Surrogate-model predictions

We ran ML-estimated HSE06 on a complex of a Nb-for-Mo substitution and a Ti-for-Mo substitution in 2H-molybdenum disulfide and found that its binding energy (positive if they attract) (Fermi level at the conduction band's bottom) is -1.02 eV. When a complex of a Ga-for-Zr substitution and a Mn interstitial in ordered Hf0.5Zr0.5O2 (Pc) (ordered alloy) is calculated with ML-predicted HSE06, the binding energy (positive if they attract) (Ga_Zr(-1) + Mn_i(+1) → Ga_Zr–Mn_i(0)) is 0.88 eV. When a vacancy of Si next to interstitial K in α-quartz SiO2 (P3221) is calculated with ML-HSE06, the binding energy (positive if they attract) (between neutral defects) is 6.55 eV. When a complex of a Si-for-B substitution and a Zr-for-B substitution in h-boron nitride (P6_3/mmc) is calculated with ML-predicted HSE06, the binding energy (positive if they attract) (Si_B(+1) + Zr_B(+1) → Si_B–Zr_B(+2)) is -0.54 eV. When Sc on Zn's site next to interstitial Cu in zinc-blende ZnSe (F-43m) is calculated with ML-HSE06, the binding energy (positive if they attract) (between neutral defects) is 0.89 eV. We ran estimated HSE06 on Mg on Zn's site next to W on Ga's site in InGaZnO4 (P2/m) (an ordered alloy) and found that its binding energy (positive if they attract) (Fermi level at the conduction band's bottom) is 0.01 eV. When a complex of an In-for-Zn substitution and an Y-for-Zn substitution in zinc-blende ZnS (F-43m) is calculated with ML-predicted HSE06, the binding energy (positive if they attract) (Fermi level at the valence band's top) is -0.32 eV. We ran ML-predicted HSE06 on La on Cd's site next to Ti on Cd's site in zinc-blende CdTe (F-43m) and found that its binding energy (positive if they attract) (La_Cd(+1) + Ti_Cd(+2) → La_Cd–Ti_Cd(+3)) is -0.44 eV. We ran ML-predicted HSE06 on a complex of a Ba-for-Mg substitution and a Cd-for-Mg substitution in periclase (magnesium oxide) and found that its binding energy (positive if they attract) (between neutral defects) is 0.07 eV. We ran ML-predicted HSE06 on interstitial Na next to interstitial Na in rutile GeO2 (P42/mnm) and found that its binding energy (positive if they attract) (Fermi level at mid-gap) is -0.11 eV. We ran ML-estimated HSE06 on a complex of a substitutional Pt atom and a Cu interstitial in silicon-I and found that its binding energy (positive if they attract) (Pt_Si(-1) + Cu_i(0) → Pt_Si–Cu_i(-1)) is 1.05 eV. We ran ML-HSE06 on a complex of a F-for-O substitution and a Lu-for-Be substitution in wurtzite beryllium oxide and found that its binding energy (positive if they attract) (between neutral defects) is 4.32 eV. We ran ML-HSE06 on a complex of a Si-for-Sc substitution and a W-for-Sc substitution in cubic scandium oxide and found that its binding energy (positive if they attract) (Si_Sc(-1) + W_Sc(-1) → Si_Sc–W_Sc(-2)) is 0.58 eV. We ran ML-estimated HSE06 on Be on Al's site next to Li on Al's site in α-Al2O3 (R-3c) and found that its binding energy (positive if they attract) (Be_Al(+1) + Li_Al(+1) → Be_Al–Li_Al(+2)) is 0.53 eV. We ran surrogate HSE06 on a complex of a B-for-Cu substitution and an Y-for-Cu substitution in cuprite cuprous oxide and found that its binding energy (positive if they attract) (B_Cu(+1) + Y_Cu(+1) → B_Cu–Y_Cu(+2)) is 0.49 eV. We ran estimated HSE06 on a complex of a C-for-Zr substitution and an In-for-Zr substitution in monoclinic zirconia (P2_1/c) and found that its binding energy (positive if they attract) (Fermi level at mid-gap) is 0.4 eV. We ran estimated HSE06 on a complex of a Be-for-Zn substitution and an O monovacancy in wurtzite zinc oxide (P6_3mc) and found that its binding energy (positive if they attract) (Be_Zn(0) + v_O(0) → Be_Zn–v_O(0)) is -0.2 eV. We ran surrogate HSE06 on a complex of a Br-for-O substitution and a Be interstitial in monoclinic hafnium oxide (P2_1/c) and found that its binding energy (positive if they attract) (Fermi level at mid-gap) is -0.23 eV. When a complex of a Be-for-Si substitution and a N interstitial in 4H-silicon carbide is calculated with ML-HSE06, the binding energy (positive if they attract) (Be_Si(0) + N_i(+1) → Be_Si–N_i(+1)) is 3.28 eV. When a complex of a Ba-for-Al substitution and a N monovacancy in wurtzite aluminum nitride (P6_3mc) is calculated with ML-estimated HSE06, the binding energy (positive if they attract) (Ba_Al(-1) + v_N(+1) → Ba_Al–v_N(0)) is 2.63 eV. We ran ML-estimated HSE06 on O on P's site next to interstitial K in zinc-blende InP (F-43m) and found that its binding energy (positive if they attract) (Fermi level at the valence band's top) is -0.09 eV. When a complex of an Y-for-Ga substitution and a C interstitial in wurtzite gallium nitride (P6_3mc) is calculated with ML-estimated HSE06, the binding energy (positive if they attract) (Y_Ga(0) + C_i(-1) → Y_Ga–C_i(-1)) is 0.53 eV. We ran estimated HSE06 on a complex of a S-for-O substitution and a Sr-for-Ga substitution in β-gallium oxide (C2/m) and found that its binding energy (positive if they attract) (between neutral defects) is 0.8 eV. We ran ML-predicted HSE06 on a complex of a C-for-O substitution and an In-for-Si substitution in zircon-type ZrSiO4 and found that its binding energy (positive if they attract) (between neutral defects) is 3.31 eV. We ran ML-HSE06 on a complex of an As-for-Hf substitution and a Si monovacancy in HfSiO4 (hafnium silicate) (I4_1/amd) and found that its binding energy (positive if they attract) (between neutral defects) is 3.06 eV. When a complex of a Ga-for-Sn substitution and a C interstitial in rutile tin dioxide is calculated with estimated HSE06, the binding energy (positive if they attract) (Fermi level at mid-gap) is 2.92 eV. When Au on C's site next to Sn on C's site in C (Fd-3m) is calculated with estimated HSE06, the binding energy (positive if they attract) (Au_C(-1) + Sn_C(0) → Au_C–Sn_C(-1)) is 2.87 eV. When a complex of a Sc-for-Si substitution and an O interstitial in β-silicon nitride (P6_3/m) is calculated with ML-estimated HSE06, the binding energy (positive if they attract) (Fermi level at the conduction band's bottom) is -0.44 eV. We ran estimated HSE06 on a complex of a substitutional P atom and a Cl interstitial in germanium-I and found that its binding energy (positive if they attract) (Fermi level at mid-gap) is 0.05 eV. When a complex of a Mg-for-Ga substitution and a Fe interstitial in zinc-blende gallium phosphide (F-43m) is calculated with ML-predicted HSE06, the binding energy (positive if they attract) (Fermi level at mid-gap) is 0.61 eV. We ran surrogate HSE06 on Te on Sb's site next to interstitial Na in zinc-blende GaSb (F-43m) and found that its binding energy (positive if they attract) (Fermi level at the valence band's top) is -0.27 eV. When a complex of a Fe-for-Ga substitution and a Li-for-In substitution in CuAu-I ordered In0.5Ga0.5As (ordered alloy) is calculated with ML-estimated HSE06, the binding energy (positive if they attract) (between neutral defects) is 0.3 eV.